Surrogate-model predictions:

[ML-HSE06 with spin–orbit coupling] junction between Al0.0625Ga0.9375As0.9375Sb0.0625 and AlAs0.4375Sb0.5625 on InP(001) (remark: this method failed a lab check): hole barrier from the first layer into the second = 0.16 eV
[ML-r2SCAN+rVV10 with HSE06 band edges] alpha-NaFeO2-type potassium bismuth disulfide, point defect F_S, at the allowed chemical potentials that minimize its formation energy (remark: further charges may be stable): formation energy with Fermi level in mid gap = 0.28 eV
[ML-r2SCAN with HSE06 band edges] Mo8P5 on top of diamond(110) (remark: this method failed a lab check): electron barrier = 4.36 eV
[ML-HSE06 with spin-orbit coupling where it matters, over all directions] LaInO3 [P-4]: mean electron effective mass = 0.44 m_e